ML-r2SCAN+rVV10 predicts that BiMgO4 in No. 15 has a Young's modulus of 112 GPa.
ML-r2SCAN predicts that Ni2Sn5Y in No. 38 has a Young's modulus of 86 GPa.
ML-r2SCAN predicts that Ca2P4Rh5 in No. 69 has a Young's modulus of 164 GPa.
ML-r2SCAN gives C2CsIN2Ni in No. 2 a Young's modulus of 19.6 GPa.
ML-r2SCAN+rVV10 predicts that CdIO6Sc in No. 149 has a Young's modulus of 127 GPa.
ML-r2SCAN gives BaBi2O7Sb2 in No. 155 a Young's modulus of 34.1 GPa.
ML-r2SCAN predicts that Ti2Cd3 in I4/mmm has a Young's modulus of 110 GPa.
ML-r2SCAN predicts that Ca10Si6Zn in No. 12 has a Young's modulus of 70 GPa.